Machine-learning estimates, not calculations

We ran ML-r2SCAN+rVV10 on R-3m NaRhO2(10-14) on P21/c LaVO4(010) and found that its work of interfacial separation is 0.84 J/m².